Surrogate-model predictions for materials that may not exist (not simulated directly).

Within ML-r²SCAN+U, Li3CaMn2CrF14 (space group Imm2) (remark: without LO-TO splitting) is found to have an ω_max(Γ) of 629 cm⁻¹.
Within ML-DFT-r2SCAN, Zr4MgSe9 (space group #12) (remark: without LO-TO splitting) is found to have an ω_max(Γ) of 267 cm⁻¹.